Surrogate-model predictions

With ML-estimated r2SCAN, we obtain for N in interstitial configuration in the -1 charge state in SiC (F-43m) (3C) a migration barrier of 2.1 eV.
Calculations on a nearest-neighbor pair of interstitial K and Te replacing a Ge atom in germanium with ML-estimated HSE06 yield a binding energy (positive if they attract) (Fermi level at the conduction band's bottom) of 0.07 eV.
Calculations on the +1 state of N(As) diffusing via V(As) in AlAs (zinc-blende) with ML-predicted HSE06 yield a diffusion barrier of 2.64 eV.
With ML-estimated HSE06, we obtain for the Nb_Hf-Cu_i pair in baddeleyite-type HfO2 an energy lowering upon pairing, Nb_Hf(-1) + Cu_i(-1) → Nb_Hf–Cu_i(-2) of 0.2 eV.
With surrogate HSE06, we obtain for a complex of an interstitial Mn atom and P substituting for W at nearest-neighbour separation in 2H-WS2 (remark: shallow levels aren't counted) a ε(+1/0) above the valence band maximum of 1.23 eV.
Calculations on La substituting for Al beside a Be_Al substitution in corundum (Al2O3) with estimated HSE06 yield a stabilization energy of the pair in Be_Al(+1) + La_Al(+1) → Be_Al–La_Al(+2) of 1.05 eV.
Calculations on substitutional Al on the Ge site directly beside Be on the Si sublattice in SiGe, ordered as zinc blende (the real alloy is random) with ML-HSE06 (remark: shallow levels aren't counted) yield a transition level for -1/-2 relative to the VBM of 0.32 eV.
Calculations on the 0 state of the Si interstitial in Ga2O3 (β-phase) with surrogate r2SCAN yield a migration barrier of 0.84 eV.
With ML-estimated HSE06, we obtain for the Ga-on-C substitution adjacent to C at an interstitial site in C (Fd-3m) a binding energy (attraction positive) for Ga_C(-1) + C_i(0) → Ga_C–C_i(-1) of 1.52 eV.
With ML-estimated HSE06, we obtain for a complex of O on the As site and an O atom at an interstitial site in zinc-blende GaAs (F-43m) a binding energy (Fermi level at mid-gap) of 0.86 eV.
Calculations on Zn on B's site next to a vacancy of N in cubic BN with ML-HSE06 yield an energy lowering upon pairing, Zn_B(-1) + v_N(-1) → Zn_B–v_N(-2) of 2.31 eV.
Calculations on a nearest-neighbor pair of Ge replacing an In atom and As substituting for In in zinc-blende InP with surrogate HSE06 (remark: shallow levels aren't counted) yield a +3/+2 charge-state transition energy above the VBM of 0.32 eV.
With surrogate HSE06, we obtain for Ba on Si's site next to interstitial Mn in zircon, ZrSiO4 (remark: shallow levels aren't counted) a +4/+3 ionization level above the VBM of 0.05 eV.
Calculations on the Nb_In-V_As complex in In0.5Ga0.5As, with In and Ga in alternate (001) planes (the real alloy is mostly random) with ML-estimated HSE06 yield a binding energy (positive if they attract) (Nb_In(0) + v_As(+1) → Nb_In–v_As(+1)) of 0.33 eV.
With ML-r2SCAN, we obtain for Nb(i) [+1] in CaF2 (fluorite-type) a migration energy of 1.69 eV.
Calculations on the Be_Si-N_O complex in α-quartz SiO2 with surrogate HSE06 yield a binding energy (positive if they attract) (Be_Si(-2) + N_O(0) → Be_Si–N_O(-2)) of -0.03 eV.